Surrogate-model predictions

1. TaN (10-10) (P-6m2) on B2 YbIn (111): surrogate r2SCAN+rVV10 work of separation 1.67 J/m²
2. P6322 Ni3N(10-11) on P42/m La2Pd2O5(100): surrogate r2SCAN+rVV10 (remark: this method failed a lab check: work of separation) work of separation 1.79 J/m²
3. Ca (111) on top of TaN-terminated Ta2N (10−11) (ε-Fe2N structure): surrogate r2SCAN+rVV10 (remark: this method has passed no lab check, and failed one on pairs that react) work of separation 2.08 J/m²
4. W5Si3-type V5Si3 (110) on cubic NaF (100): surrogate r2SCAN+rVV10 (remark: this method failed a lab check: work of separation) work of separation 0.97 J/m²
5. cubic ZrRu (111) on hexagonal NbB2 (0001): surrogate r2SCAN+rVV10 work of separation 4.78 J/m²
6. cubic ZrRh3 (100) on defect chalcopyrite ZnAl2Se4 (100): surrogate r2SCAN+rVV10 (remark: this method failed a lab check: work of separation) work of separation 2.22 J/m²
7. tetragonal MoSi2 (101) on orthorhombic TiGe2 (001): surrogate r2SCAN+rVV10 work of separation 2.86 J/m²
8. cubic NiMnSb (110) on chalcopyrite CuAlTe2 (110): surrogate r2SCAN+rVV10 (remark: this method failed a lab check: work of separation) work of separation 1.48 J/m²
9. D03 LaMg3 (111) on monoclinic La2Si2O7 (001): surrogate r2SCAN+rVV10 (remark: this method failed a lab check: work of separation) work of separation 1.61 J/m²
10. body-centered cubic Li (111) on rhombohedral ScCl3 (0001): surrogate r2SCAN+rVV10 (remark: this method failed a lab check: work of separation) work of separation 0.49 J/m²
11. face-centered cubic Pt (110) on AlB2-type ThNi2 (0001): surrogate r2SCAN+rVV10 work of separation 4.96 J/m²
12. P3121 BiPO4(10-10) on Cmcm CaSO4(100): surrogate r2SCAN+rVV10 work of separation 0.92 J/m²
13. tetragonal Mo3B2 (100) on L12 TmIn3 (110): surrogate r2SCAN+rVV10 work of separation 3.16 J/m²
14. Pmmn RuB2(001) on P-6m2 WC(10-11): surrogate r2SCAN+rVV10 work of separation 4 J/m²
15. R32 Ni3S2(10-11) on Pm-3m TiRu(100): surrogate r2SCAN+rVV10 work of separation 3.66 J/m²
16. cubic TiIr3 (111) on β-TeO3 (0001): surrogate r2SCAN+rVV10 (remark: this method failed a lab check: work of separation) work of separation 4.72 J/m²
17. Pd(111) on ZrC(001) (rock salt structure): surrogate r2SCAN+rVV10 (remark: this method has passed no lab check, and failed one on pairs that react) work of separation 3.17 J/m²
18. In (101) on top of VSi2 (0001) (C40 structure): surrogate r2SCAN+rVV10 (remark: this method has passed no lab check, and failed one on pairs that react) work of separation 1.64 J/m²
19. γ-Ni (100) on hexagonal NbSe2 (0001): surrogate r2SCAN+rVV10 work of separation 2.1 J/m²
20. Fm-3m ScSb(100) on I41/amd Mo2N(100): surrogate r2SCAN+rVV10 work of separation 2.26 J/m²
21. orthorhombic Ca3GeO (110) on monoclinic PbTi3O7 (001): surrogate r2SCAN+rVV10 work of separation 1.83 J/m²
22. cubic TiRu (110) on chalcopyrite AgGaTe2 (101): surrogate r2SCAN+rVV10 (remark: this method failed a lab check: work of separation) work of separation 2.24 J/m²
23. face-centered cubic Pt (111) on tetragonal Pt3Ge (211): surrogate r2SCAN+rVV10 work of separation 3.31 J/m²
24. face-centered cubic Rh (111) on cubic Sc2O3 (100): surrogate r2SCAN+rVV10 (remark: this method failed a lab check: work of separation) work of separation 1.53 J/m²
25. tetragonal TaAs (103) on rock-salt NbN (100): surrogate r2SCAN+rVV10 work of separation 1.5 J/m²
26. orthorhombic Zr2Se (010) on rhombohedral SnSb2Te4 (0001): surrogate r2SCAN+rVV10 (remark: this method failed a lab check: work of separation) work of separation 1.83 J/m²
27. F-43m GaN(110) on Fm-3m HfO2(110): surrogate r2SCAN+rVV10 work of separation 1.72 J/m²
28. tetragonal NbAs (103) on tetragonal YB4 (100): surrogate r2SCAN+rVV10 work of separation 1.99 J/m²
29. rhombohedral CaPtF6 (01-12) on tetragonal CuAlS2 (101): surrogate r2SCAN+rVV10 work of separation 0.86 J/m²
30. TaN (11-20) (P-6m2) on orthorhombic Si2N2O (010): surrogate r2SCAN+rVV10 (remark: this method failed a lab check: work of separation) work of separation 4.06 J/m²
31. Pd(111) on NiSi(011) (MnP structure): surrogate r2SCAN+rVV10 (remark: this method has passed no lab check, and failed one on pairs that react) work of separation 4.1 J/m²
32. P6/mmm TiB2(10-12) on P4/mmm FePt(100): surrogate r2SCAN+rVV10 work of separation 4.2 J/m²